Surrogate-model predictions

Within ML-HSE06, diffusion of Zn-site Nb via Zn vacancies in zinc-blende ZnSe [#216] (q = +1) is found to have a migration barrier of 1.75 eV.
Zr-site C adjacent to Zr-site Re in monoclinic ZrO2 [#14] was studied in ML-predicted HSE06, where its Eb for C_Zr^{-4} + Re_Zr^{-1} ⇌ (C_Zr-Re_Zr)^{-5} (> 0 is attractive) equals 0.62 eV.
Within ML-estimated HSE06, Cl on O's site next to interstitial O in hexagonal La2O3 [P-3m1] is found to have an Eb for Cl_O^{+1} + O_i^{-2} ⇌ (Cl_O-O_i)^{-1} (> 0 is attractive) of 0.83 eV.
Within ML-HSE06, In-site Si adjacent to interstitial K in cubic In2O3 is found to have an Eb for Si_In^{+1} + K_i^{+1} ⇌ (Si_In-K_i)^{+2} (> 0 is attractive) of 0.1 eV.
Within ML-estimated HSE06, Sc-site B adjacent to O-site C in bixbyite Sc2O3 (remark: shallow levels aren't counted) is found to have an E(+4/+6) - E_VBM of 1.88 eV.
Diffusion of N-site Cu via N vacancies in rock-salt TiN [#225] was studied in surrogate r²SCAN, where its migration barrier equals 3.28 eV.
Interstitial Cr adjacent to interstitial Li in Ge-I was studied in ML-estimated HSE06 (remark: shallow levels aren't counted), where its E(+1/+2) - E_VBM equals 0.33 eV.
Within ML-predicted r²SCAN, Hf migration by the vacancy mechanism in GaSb [F-43m] (zinc-blende, on Ga's site, paired with a vacancy of Ga, charge -4) is found to have a migration barrier of 2.03 eV.
Ti migration by the vacancy mechanism in ZnTe [F-43m] (zinc-blende, on Zn's site, paired with a vacancy of Zn, charge 0) was studied in ML-HSE06, where its migration barrier equals 1.44 eV.
Within surrogate HSE06, Hf-site In adjacent to Hf-site Li in monoclinic HfO2 [#14] (remark: shallow levels aren't counted) is found to have an E(0/+1) - E_VBM of 0.52 eV.
Within surrogate HSE06, Mg-site Mn adjacent to a vacant O site in rock-salt MgO is found to have an Eb for neutral pair from neutral constituents (> 0 is attractive) of 0.37 eV.
Al-site Cd adjacent to Al-site In in wurtzite AlN was studied in ML-predicted HSE06, where its Eb for Cd_Al^{0} + In_Al^{0} ⇌ (Cd_Al-In_Al)^{0} (> 0 is attractive) equals 0 eV.